| Crystal | Symmetry | Case | Theory | Remark | Result |
|---|---|---|---|---|---|
| a-TaON (31.1 at.% Ta, 51 at.% O and 17.9 at.% N) | - | - | ML-r2SCAN+rVV10 | a learned potential made the glass | formation energy per atom -2.55 eV atom⁻¹ |
| CoV$_{2}$O$_{6}$ (cobalt(II) metavanadate) | C2/m | (001)-oriented surface, from the bulk band edges | ML-DFT-HSE06 | - | ionization potential 7.15 eV |
| amorphous SiO$_{2}$/HfO$_{2}$ gate stack with 10.9×10¹⁴ cations/cm² in its YO_x dipole layer | - | - | ML-DFT-r2SCAN | a learned potential made the glass; this method failed a lab check; the HfO2 is largely crystalline | threshold voltage shift ΔV$_{th}$ -0.389 V |
| YNi$_{3}$As$_{4}$Pd$_{3}$ | P$\bar{6}$2m | - | ML-DFT-r2SCAN | - | bulk modulus B 143 GPa |
| film of Pb (111) on Ru-terminated RuSi (111) | - | - | ML-r2SCAN+rVV10 | this method failed a lab check | W$_{sep}$ 1.70 J m⁻² |
| PdGa on Ge(111) | - | - | ML-DFT-r2SCAN | - | interfacial energy 0.74 J m⁻² |
| Ta$_{5}$Ti$_{5}$Al$_{2}$Cu$_{3}$Pd$_{5}$ | C2 | - | ML-DFT-r2SCAN | - | predicted band-gap energy 0.00 eV |
| sodium gold iron sulfide NaAuFe$_{2}$S$_{4}$ | P2$_{1}$ | - | ML-DFT-r2SCAN | - | shear elastic modulus 9.2 GPa |
| intermetallic CaTi$_{2}$ | Fd$\bar{3}$m | (111)-oriented surface | ML-DFT-r2SCAN | - | work function Φ 2.71 eV |
| amorphous Ga59Ti41 oxynitride with 18% N | - | - | ML-DFT-r2SCAN | a learned potential made the glass | formation energy per atom -2.24 eV atom⁻¹ |
| K3Ca2USe6 | C2/m | - | ML-DFT-r2SCAN | - | electronic part of the relative permittivity (ε$_{el}$) 4.84 |
| ordered ScCuSi$_{0.5}$Sn$_{0.5}$S$_{3}$ | I$\bar{4}$ | - | ML-DFT-r2SCAN | - | shear elastic modulus 19.9 GPa |
| half-Heusler HfNiPb | - | (100)-oriented surface | an ML model of the study of adsorption in HSE06+D4 (starting from r2SCAN's structures) | - | adsorption energy E$_{ads}$ of CO calculated using HSE06 with the D4 dispersion correction -2.35 eV |
| mercury cadmium selenide HgCd$_{2}$Se$_{3}$ | Cc | N atom occupying a Se lattice site, under the most favorable growth conditions for the defect | ML-r2SCAN+rVV10 with HSE06 band edges | further charges may be stable | defect formation energy at mid-gap 3.91 eV |
| ScMg2Al | Cmcm | - | ML-DFT-r2SCAN | - | free-carrier plasma frequency 3.69 eV |
| Ti6CoPd | Pm-3 | (100) surface | ML-RPBE | - | CO adsorption energy (RPBE) -2.92 eV |